Machine-learning estimates, not calculations

orthorhombic CuSe$_{2}$(010) on an α-Ti$_{3}$AlC$_{2}$(0001) substrate | ML-predicted r2SCAN+rVV10 | work of separation W$_{sep}$ 4.11 J/m2
pyrochlore Bi$_{2}$Ir$_{2}$O$_{7}$(110) on a CsCl-type TbMg(110) substrate | ML-predicted r2SCAN+rVV10 | work of separation W$_{sep}$ 4.67 J/m2
cubic Ir(100) on an orthorhombic perovskite SrNbO$_{3}$(010) substrate | ML-predicted r2SCAN+rVV10 | work of separation W$_{sep}$ 3.34 J/m2
Hf(0001) on a W$_{2}$B(101) substrate | ML-predicted r2SCAN+rVV10 (remark: this method has passed no lab check, and failed one on pairs that react) | work of separation W$_{sep}$ 5.28 J/m2
cubic Cu$_{3}$Au(111) on a cubic InSb(111)A substrate | ML-predicted r2SCAN+rVV10 (remark: this method failed a lab check: work of separation) | work of separation W$_{sep}$ 1.43 J/m2
Ca(111) on a La-terminated La$_{2}$SiO$_{5}$(010) substrate | ML-predicted r2SCAN+rVV10 (remark: this method failed a lab check: a work of adhesion's change between two substrates) | work of separation W$_{sep}$ 0.91 J/m2
Ca(001) on a Mo-terminated Mo$_{3}$Si(110) substrate | ML-predicted r2SCAN+rVV10 (remark: this method has passed no lab check, and failed one on pairs that react) | work of separation W$_{sep}$ 2.32 J/m2
hexagonal Co(10-11) on a rhombohedral Sb(01-15) substrate | ML-predicted r2SCAN+rVV10 | work of separation W$_{sep}$ 2.09 J/m2
3C-Ag(110) on a spinel ZnCr$_{2}$O$_{4}$(110) substrate | ML-predicted r2SCAN+rVV10 (remark: this method failed a lab check: work of separation) | work of separation W$_{sep}$ 1.33 J/m2
hexagonal WC(10-10) on a tetragonal Cu$_{2}$ZnSiTe$_{4}$(110) substrate | ML-predicted r2SCAN+rVV10 (remark: this method failed a lab check: work of separation) | work of separation W$_{sep}$ 1.19 J/m2
hexagonal AuSn(10-10) on a tetragonal SrS$_{2}$(112) substrate | ML-predicted r2SCAN+rVV10 (remark: this method failed a lab check: work of separation) | work of separation W$_{sep}$ 0.8 J/m2
tetragonal Mo$_{2}$N(001) on a cubic Laves phase NdMg$_{2}$(110) substrate | ML-predicted r2SCAN+rVV10 | work of separation W$_{sep}$ 2.53 J/m2